ML-r2SCAN meta-GGA gives RbAc2CuS4 (Cmcm) an isotopically pure average lattice thermal conductivity at 300 K (r2SCAN, BTE) of 1.71 W/(m·K).
ML-r2SCAN+U predicts that MgInO3 (P-1, No. 2) (at 300 K) has a lattice thermal conductivity without isotope scattering of 7.7 W/(m·K).
ML-r2SCAN+rVV10 predicts that Y3AgSnS7 (P1) has an isotopically pure average lattice thermal conductivity at 300 K (r2SCAN, BTE) of 0.96 W/(m·K).
ML-r2SCAN meta-GGA predicts that KUO3Br (Cmcm, No. 63) (at 300 K) has a lattice thermal conductivity without isotope scattering of 1.30 W/(m·K).
ML-r2SCAN meta-GGA gives NaCsZn4As2O8 (P-3m1) an isotopically pure average lattice thermal conductivity at 300 K (r2SCAN, BTE) of 1.86 W/(m·K).
ML-r2SCAN+rVV10 predicts that Ca2GePb2Se5 (R-3m, No. 166) has an isotopically pure average lattice thermal conductivity at 300 K (r2SCAN, BTE) of 1.15 W/(m·K).
ML-r2SCAN+rVV10 gives Ba2CdP2 (Ibam, No. 72) (at 300 K) a lattice thermal conductivity without isotope scattering of 1.78 W/(m·K).
ML-r2SCAN meta-GGA predicts that Mg2GeO4 (I-42d, No. 122) has an isotopically pure average lattice thermal conductivity at 300 K (r2SCAN, BTE) of 13.8 W/(m·K).